Estimated by a model fitted to DFT

## 4H-SiC [P63mc], barium in place of one carbon atom paired with magnesium in place of one silicon atom
estimated HSE06 results
remark: shallow levels aren't counted
energy of the -1/-2 transition above the valence band top: 2.2 eV

## h-BN [P63/mmc], C on B's site next to interstitial Ni
ML-predicted HSE06 results
fixed-charge binding energy (q = +2): -1.16 eV

## zinc-blende AlAs [F-43m], Sc occupying one Al site immediately neighbouring the Ti-on-Al substitution
ML-HSE06 results
remark: shallow levels aren't counted
transition level above valence band (0/-1): 1.95 eV

## zircon-type HfSiO4, nearest-neighbor pair of a missing Si atom and Ba at a Hf site
ML-predicted HSE06 results
remark: shallow levels aren't counted
(0/-2) level measured from the valence band maximum: 2.01 eV

## HfO2 [Pca21], 1NN complex of the Te_O substitutional defect with the W-on-Hf substitution
ML-predicted HSE06 results
reaction energy gain for Te_O(+4) + W_Hf(+2) → Te_O–W_Hf(+6): -0.69 eV

## La2O3 [P-3m1], Br interstitial in charge state -1, hexagonal
ML-predicted r2SCAN results
long-range migration barrier: 0.84 eV

## wurtzite GaN [P63mc], complex of Na at a site normally held by Ga and a single Si atom replacing Ga at nearest-neighbour separation
estimated HSE06 results
stabilization energy of the pair in Na_Ga(-1) + Si_Ga(+1) → Na_Ga–Si_Ga(0): 0.84 eV

## zinc-blende ZnTe, complex of carbon in place of one tellurium atom and fluorine on the tellurium site
ML-HSE06 results
remark: shallow levels aren't counted
-1/-3 thermodynamic level (from VBM): 2.01 eV

## diamond, Ga-on-C substitution adjacent to substitutional F on the C site
estimated HSE06 results
remark: shallow levels aren't counted
thermodynamic charge transition level (+2/+1) from the valence band: 0.44 eV

## silicon, complex of Ag in place of one Si atom and B at a Si site
ML-predicted HSE06 results
complex binding energy for total charge 0: 0.64 eV

## β-Ga2O3, single Zr atom replacing Ga and Se occupying one O site side by side
ML-predicted HSE06 results
binding energy (positive if they attract) (Se_O(0) + Zr_Ga(+1) → Se_O–Zr_Ga(+1)): -0.38 eV

## wurtzite AlN, Na at a site normally held by Al paired with one K atom in an interstitial position at nearest-neighbour distance
estimated HSE06 results
remark: shallow levels aren't counted
ε(0/-1) − E_V: 1.28 eV